# Approximate values from a learned model for possibly hypothetical materials (not first-principles results)

According to ML-r²SCAN, a (10$\bar{1}$3)-oriented surface of Bi$_2$La$_3$S (#164) has a work function of 3.12 eV. At the ML-r²SCAN level, the (100) surface of MnRhGa (Pmma) shows a work function of 4.43 eV.